Surrogate-model predictions

A pair made of vanadium at an interstitial site and a vacancy on the O sublattice in m-zirconium oxide was studied in surrogate HSE06 (remark: shallow levels aren't counted), where its transition level above valence band (+4/+3) equals 2.54 eV. The Niᵢ-Nᵢ associate in monoclinic hafnium dioxide was studied in surrogate HSE06 (remark: shallow levels aren't counted), where its transition level above valence band (-2/-3) equals 4.08 eV. Within ML-estimated HSE06, the Liᵢ-Cl_C associate in 4H-silicon carbide is found to have a binding energy (positive if they attract) (between neutral defects) of 1.8 eV. Within ML-HSE06, Bi on Si's site next to interstitial Mn in diamond cubic Si in Fd-3m is found to have a binding energy (positive if they attract) (Bi_Si(+1) + Mn_i(+1) → Bi_Si–Mn_i(+2)) of -0.16 eV. The V_Ge-Cl_Ge associate in germanium-I was studied in ML-estimated HSE06 (remark: shallow levels aren't counted), where its transition level below conduction band (+1/0) equals 0.62 eV. The Hᵢ-Nb_La associate in hexagonal lanthanum(III) oxide was studied in ML-predicted HSE06, where its binding energy (positive if they attract) (Nb_La(0) + H_i(-1) → Nb_La–H_i(-1)) equals 0.28 eV. Within ML-estimated HSE06, the Liᵢ-Liᵢ associate in beta-gallia is found to have a binding energy (positive if they attract) (Fermi level at mid-gap) of -0.19 eV. Within ML-predicted HSE06, the P_Si-Be_Si associate in low quartz (silicon dioxide) is found to have a binding energy (positive if they attract) (Be_Si(0) + P_Si(+1) → Be_Si–P_Si(+1)) of 0.58 eV. Within estimated HSE06, the W_Al-Ga_Al associate in sapphire (aluminium oxide) is found to have a binding energy (positive if they attract) (Ga_Al(0) + W_Al(-2) → Ga_Al–W_Al(-2)) of 0.29 eV. The Zr_W-Mn_W associate in 2H-tungsten disulphide was studied in ML-estimated HSE06 (remark: shallow levels aren't counted), where its transition level above valence band (0/-1) equals 0.19 eV. Migration of the H interstitial in bixbyite indium sesquioxide (1- charge state) was studied in surrogate r2SCAN, where its migration barrier equals 1.33 eV. Within ML-estimated HSE06, Na on Cd's site next to Zn on Cd's site in zinc-blende CdTe in F-43m is found to have a binding energy (positive if they attract) (Na_Cd(-1) + Zn_Cd(0) → Na_Cd–Zn_Cd(-1)) of 0.05 eV.